Output of a DFT surrogate (not calculations).

compound & space group & system & theory & remark & ΔH$_{f}$ (E$_{F}$ = E$_{VBM}$ + E$_{g}$/2) [eV] \\
\hline
MgHg2CdTe4 & I-42m & interstitial H, in the growth that favours it most & ML-r2SCAN+rVV10 with HSE06 band edges & further charges may be stable & 1.5 \\
calcium copper telluride (CaCu$_{2}$Te$_{2}$) & P$\bar{3}$m1 & $\mathrm{Cu_{i}}$, in the growth that favours it most & ML-r2SCAN with HSE06 band edges & further charges may be stable & 1.6 \\
beryllium zinc tin arsenide (BeZnSn$_{2}$As$_{4}$) & I$\bar{4}$ & $\mathrm{H_{i}}$, in the growth that favours it most & ML-r2SCAN with HSE06 band edges & further charges may be stable & 1.8 \\
scandium orthovanadate (ScVO$_{4}$) & Cmcm & $\mathrm{H_{i}}$, in the growth that favours it most & ML-r2SCAN with HSE06 band edges & further charges may be stable & -0.1 \\